Machine-learning estimates for materials that may not exist

When the Sr0.5Pb0.5Hf0.25Ti0.75O3/lanthanum scandate heterojunction, pseudomorphic on SrSnO3(001) is calculated with an ML model of a dielectric-dependent hybrid + SOC (remark: this method failed a lab check), the hole barrier from Sr0.5Pb0.5Hf0.25Ti0.75O3 into LaScO3 is 0.90 eV.
When the (11-20) surface of AgCuB2O4 (P-6m2) is calculated with an ML model of the study of adsorption in HSE06+D4 (starting from r²SCAN+rVV10's structures), the ΔE_H* (HSE06+D4) is 0.10 eV.
We ran ML-DFT (r2SCAN) on TaTi2NbAs6O24 (P1) and found that its valence-band hole effective mass is 11.4 m_e.
When the strontium germanate/LaSc0.25Lu0.75O3 heterojunction, pseudomorphic on BiScO3(001) is calculated with an ML model of a dielectric-dependent hybrid + SOC (remark: this method failed a lab check), the hole barrier from SrGeO3 into LaSc0.25Lu0.75O3 is -0.29 eV.
We ran ML-r²SCAN and r²SCAN+rVV10 on K3Th3As4AuSe7 (P1) and found that its ε_inf is 7.62.
We ran ML-DFT (r2SCAN) on Zr3Ga12N4O18 (P-6) and found that its r2SCAN high-frequency relative permittivity is 4.34.
We ran ML-DFT (r2SCAN) on the (10-11) surface of Ba4ZrO6 (R-3c) and found that its ionization energy is 3.47 eV.
When RbMnV2Cu2O8 (I4/mmm) is calculated with ML-r²SCAN+U, the predicted electronic band gap is 0.00 eV.